formula  symmetry  case  method  result
Sr<sub>3</sub>InN<sub>3</sub>  P4/mmm, #123  -  ML-r2SCAN  mean lattice thermal conductivity with one isotope of each element at 300 K by the Boltzmann equation in r2SCAN 4.2 W/(m K)
gallium phosphate  Pnma, #62  T = 300 K  ML-r2SCAN  isotopically pure lattice thermal conductivity 6.1 W/(m K)
MnSiO<sub>4</sub>  Cmmm, #65  T = 300 K  ML-r2SCAN+U  isotopically pure lattice thermal conductivity 60 W/(m K)
Sr<sub>2</sub>TeWO<sub>8</sub>  P2<sub>1</sub>/c, #14  T = 300 K  ML-r2SCAN  isotopically pure lattice thermal conductivity 1.87 W/(m K)
Y<sub>3</sub>FeGaS<sub>7</sub>  P6<sub>3</sub>, #173  T = 300 K  ML-r2SCAN  isotopically pure lattice thermal conductivity 1.00 W/(m K)
Te24O49  P1  at 300 K  ML-r2SCAN  isotopically pure lattice thermal conductivity 1.08 W/(m K)
Cs<sub>3</sub>Sc<sub>3</sub>C<sub>6</sub>O<sub>11</sub>  P-1, #2  T = 300 K  ML-r2SCAN  isotopically pure lattice thermal conductivity 0.98 W/(m K)
Ba<sub>2</sub>NiAlN<sub>3</sub>  Pmc2<sub>1</sub>, #26  T = 300 K  ML-r2SCAN  isotopically pure lattice thermal conductivity 3.8 W/(m K)
Mn4CSe3O12  R-3c  at 300 K  ML-r2SCAN  isotopically pure lattice thermal conductivity 1.90 W/(m K)
Mg<sub>5</sub>Ni<sub>3</sub>O<sub>8</sub>  R-3m, #166  T = 300 K  ML-r2SCAN+U  isotopically pure lattice thermal conductivity 25.1 W/(m K)
Ag<sub>2</sub>GeS<sub>3</sub>  Imm2, #44  T = 300 K  ML-r2SCAN  isotopically pure lattice thermal conductivity 0.65 W/(m K)
Ba<sub>3</sub>SbP<sub>3</sub>O  Pnma, #62  -  ML-r2SCAN+rVV10  mean lattice thermal conductivity with one isotope of each element at 300 K by the Boltzmann equation in r2SCAN 1.84 W/(m K)